1. AgGa5Se8 in P-42m, No. 111: ML-r2SCAN+rVV10 and r2SCAN maximum shear piezoelectric coefficient d 4.2 pC/N
2. Sm3MnAlS7 in P6_3, No. 173: ML-r2SCAN and HSE06 maximum shear piezoelectric coefficient d 26.7 pC/N
3. CoY2TiO6 in R3: ML-r2SCAN maximum shear piezoelectric coefficient d 15.3 pC/N
4. C6H15BrBi3NaO3 in P31c: ML-r2SCAN+rVV10 and r2SCAN maximum shear piezoelectric coefficient d 11.5 pC/N
5. Ag2CdGeS4 in Pna21: ML-r2SCAN maximum shear piezoelectric coefficient d 16.5 pC/N
6. YAgO2 in P-421m: ML-r2SCAN maximum shear piezoelectric coefficient d 2.16 pC/N
7. LiHg3Be3(BO3)3F4 in R3m, No. 160: ML-r2SCAN maximum shear piezoelectric coefficient d 9.9 pC/N
8. BaHgGeSe4 in Ama2, No. 40: ML-r2SCAN+rVV10 and r2SCAN maximum shear piezoelectric coefficient d 9.9 pC/N
9. BaCdOS in P6_3mc, No. 186: ML-r2SCAN maximum shear piezoelectric coefficient d 20.4 pC/N
10. Mg2TiON2 in Cmc2_1, No. 36: ML-r2SCAN maximum shear piezoelectric coefficient d 28.4 pC/N
11. Na3In3Si3Se4S8 in I-4, No. 82: ML-r2SCAN maximum shear piezoelectric coefficient d 29.4 pC/N
12. Sr3Cr2ZrO9 in C2, No. 5: ML-r2SCAN+U and HSE06 maximum shear piezoelectric coefficient d 6.4 pC/N
13. ordered In0.5Sc0.5N in Pmc2_1, No. 26: ML-r2SCAN maximum shear piezoelectric coefficient d 25.5 pC/N
14. Mg3WN4 in Pmn2_1, No. 31: ML-r2SCAN maximum shear piezoelectric coefficient d 14.6 pC/N
15. ScGa3TeAs4Se3 in P1: ML-r2SCAN+rVV10 and r2SCAN maximum shear piezoelectric coefficient d 9.1 pC/N